Estimates, from a fitted model

# ML-estimated dielectric constant ε_∞; ML-estimated volume per atom [Å³]; ML-estimated band gap [eV]; ML-estimated Debye temperature [K]
HLaTa$_{2}$O$_{7}$ = 4.29 12.74 3.95 374
Al$_{0.61}$Ga$_{0.39}$N = 4.46 10.82 4.77 778
Sc$_{4}$Ti$_{3}$S$_{12}$ = 9.4 20.1 0.88 366
Cr2Fe0.75Cu0.25S4 = 12.2 17.41 0.81 380
Tm$_{4}$SbGaS$_{9}$ = 6.8 21.5 2.10 269
KNa$_{6}$Sb$_{3}$TeSe$_{8}$ = 6.1 28.2 1.69 174
P$_{2}$S$_{3}$ = 5.7 23.1 3.11 226
cubic Nd$_{2}$W$_{2}$O$_{7}$ (space group Fd$\bar{3}$m) = 5.6 12.91 0.32 416